formula	space group	case	method	remark	result
Lu3AlC3	Cmcm	-	ML-hybrid DFT (HSE06)	-	predicted band gap 0.00 eV
Zn2BeO3	P63mc	at 300 K	ML-DFT (r2SCAN)	-	κL (isotopically pure) 24.3 W/m·K
AgTi on amorphous ZrO2 with 4.5 O/nm² between them	-	-	ML-DFT (r2SCAN)	a learned potential made the glass	unrelaxed work of adhesion 3.70 J m-2
amorphous SiO2/HfO2 with an oxide layer of 50% Gd and 50% Sc, at 3.6×10¹⁴ cations/cm²	-	-	ML-DFT (r2SCAN)	a learned potential made the glass; this method failed a lab check; the HfO2 is largely crystalline	change in threshold voltage -0.297 V